Estimates, from a fitted model

ML-estimated Debye temperature θ_D [K]:
NaCaAs: 330
LaSi4Ir4: 330
La5Al2Ru3 intermetallic: 190
LaCrTb2.98Eu0.02 intermetallic: 160
nickel iron germanide NiFe6Ge6: 410
lead bismuth telluride Pb3Bi1.99Te0.01: 110
Cd5As3O12F: 330
NdNiBi intermetallic: 250
Bi1.06Sb0.94Te3 (Cm, No. 8): 160
Na2H2PtC4N4O (P6_1, No. 169): 230
LaBiPd intermetallic: 210
SbReH: 310
LaAl2Pt2: 210
NdMg2Te2C: 260
Er2Si2Rh: 350
Cs0.17Cu2.83SbSe4: 220